tetragonal Pd2Be4Se5S (P-4m2, tetragonal), Pd monovacancy, under the most favorable growth conditions for the defect
functional: ML-r2SCAN+rVV10 with HSE06 band edges
remark: further charges may be stable
defect formation energy at mid-gap: 1.2 eV

Ag3As2Ir5Se8 (Pbam)
functional: ML-r2SCAN
E_f: -0.3 eV/atom

NaCoAsO4 (Pnma), at 300 K
functional: ML-r2SCAN+U
monoisotopic lattice thermal conductivity: 3 W/m·K

amorphous Al46Si41La13 oxynitride with 6% N
functional: ML-HSE06
remark: a learned potential made the glass
predicted electronic band gap taking tail states into account: 4.9 eV

orthorhombic YPO3 (Pnma, orthorhombic)
functional: ML-r2SCAN+U
average linear thermal expansion coefficient at room temperature: 9 10⁻⁶/K

cubic BaB6 (Pm-3m, cubic), (100) surface plane
functional: ML-r2SCAN
workfunction: 2.5 eV

monoclinic In2Cs8O7 (P21/c, monoclinic)
functional: ML-r2SCAN+rVV10
effective hole mass: 14 m_0

rhombohedral Rh3In3Sc2S3 (R-3m, rhombohedral), (10-14) surface plane
functional: ML-r2SCAN+rVV10
workfunction: 4.1 eV

amorphous Sb25Ge4Te71
functional: ML-r2SCAN+rVV10
remark: a learned potential made the glass
formation energy: 0.0 eV/atom

tetragonal RuTlKF6 (I-4m2, tetragonal)
functional: ML-r2SCAN
predicted VBM–CBM gap: 0.7 eV

CsNaNpCl6 (P-31c)
functional: ML-r2SCAN+U
predicted VBM–CBM gap: 2.4 eV

Zn (0001)–C-terminated Ti3AlC (111) interface
functional: ML-r2SCAN+rVV10
remark: this method failed a lab check
ideal work of separation: 2.4 J m⁻²

trigonal MnYAsO6 (P312, trigonal)
functional: ML-r2SCAN, quasi-harmonic to first order
α_V/3 at room temperature (r2SCAN): 5 10⁻⁶/K

trigonal Ni8PdZn6Ru9 (P31m, trigonal), (0001) surface plane
functional: an ML model of the study of adsorption in HSE06 (starting from r2SCAN's structures)
H2O adsorption energy (HSE06): -0.4 eV

hexagonal NiCu3MgBa (P63/mcm, hexagonal)
functional: ML-r2SCAN
E_f: 0.0 eV/atom

monoclinic OsGaO4 (C2/m, monoclinic)
functional: ML-r2SCAN
predicted VBM–CBM gap: 0.4 eV

TaSi3/amorphous HfSiO4 interface
functional: ML-r2SCAN
remark: a learned potential made the glass
work of adhesion W_ad for rigid separation: 0.9 J m⁻²

triclinic Pt2SnAg2KSe6 (P-1, triclinic)
functional: ML-HSE06
predicted VBM–CBM gap: 0.1 eV

monoclinic Ag2Pu9LaSb14 (P2, monoclinic)
functional: ML-HSE06
predicted VBM–CBM gap: 0.0 eV

Si0.14As0.4Te0.46 glass
functional: ML-r2SCAN+rVV10
remark: a learned potential made the glass
elastic modulus (E): 20 GPa

Au, dilute Bi impurity
functional: ML-r2SCAN
heat of solution with respect to the pure elemental solute: 0.7 eV

orthorhombic TiOCl (Pmmn, orthorhombic)
functional: ML-HSE06
clamped-ion dielectric permittivity ε(∞): 3.8

hexagonal InZnGd (P63/mmc, hexagonal)
functional: ML-r2SCAN
bulk modulus: 68 GPa

orthorhombic LaInO3 (110)/orthorhombic Bi2SiO5 (100) heterointerface
functional: ML-r2SCAN+rVV10 with HSE06 band edges
valence band offset ΔE_v (positive if lower in the substrate): 0.1 eV

rhombohedral Zn2Li5N3 (R3m, rhombohedral)
functional: ML-r2SCAN
average linear thermal expansion coefficient at room temperature: 18 10⁻⁶/K

largely disordered Hf3Cr/amorphous Al2O3 interface
functional: ML-r2SCAN
remark: a learned potential made the glass
work of adhesion W_ad for rigid separation: 4.2 J m⁻²

Ge0.07As0.18Se0.75 glass
functional: ML-HSE06
remark: a learned potential made the glass
predicted E_g (without band tails): 2.3 eV

tetragonal Al2Sr3O6 (I4/mmm, tetragonal)
functional: ML-r2SCAN
effective hole mass: 1.2 m_0

tetragonal Zn4SbNCl2 (I-42m, tetragonal)
functional: ML-r2SCAN+rVV10
E_f: -0.5 eV/atom

orthorhombic GdScO3 (100) with a cubic SrTl (110) overlayer
functional: ML-r2SCAN+rVV10
remark: this method failed a lab check
ideal work of separation: 1.2 J m⁻²

tetragonal ScCaSe2F (P4/mmm, tetragonal)
functional: ML-r2SCAN
remark: without LO-TO splitting
top zone-centre optical mode: 412 cm^-1

hexagonal TaB2Mn (P-6m2, hexagonal)
functional: ML-r2SCAN
E_f: -0.5 eV/atom